Within ML-r²SCAN with HSE06's shift, amorphous 41.4Ta₂O₅-33.1HfO₂-9Bi₂O₃-16.5TiO₂ (mol%) (remark: a learned potential made the glass; this method failed a lab check) is found to have an estimated Tauc gap of 4.36 eV. amorphous Hf41Si38Y21 oxynitride with 50% N was studied in ML-r²SCAN with HSE06's shift (remark: a learned potential made the glass; this method failed a lab check), where its estimated Tauc gap equals 3.77 eV. amorphous As₃₆Te₄₉S₁₅ was studied in ML-r²SCAN with HSE06's shift (remark: a learned potential made the glass; this method failed a lab check), where its estimated Tauc gap equals 0.79 eV. Within ML-r²SCAN with HSE06's shift, amorphous 51ZrO₂-27.6HfO₂-19.4SiO₂-2La₂O₃ (mol%) (remark: a learned potential made the glass; this method failed a lab check) is found to have an estimated Tauc gap of 5.34 eV. amorphous Ag₄Te₇₄Se₂₂ was studied in ML-r²SCAN with HSE06's shift (remark: a learned potential made the glass; this method failed a lab check), where its estimated Tauc gap equals 0.47 eV. amorphous 94.2TiO₂-5.8Lu₂O₃ (mol%) was studied in ML-r²SCAN with HSE06's shift (remark: a learned potential made the glass; this method failed a lab check), where its estimated Tauc gap equals 4.06 eV. amorphous 71.9HfO₂-19.8La₂O₃-8.4TiO₂ (mol%) was studied in ML-r²SCAN with HSE06's shift (remark: a learned potential made the glass; this method failed a lab check), where its estimated Tauc gap equals 4.73 eV. amorphous 43.4Bi₂O₃-33.6Ta₂O₅-23TiO₂ (mol%) was studied in ML-r²SCAN with HSE06's shift (remark: a learned potential made the glass; this method failed a lab check), where its estimated Tauc gap equals 3.89 eV.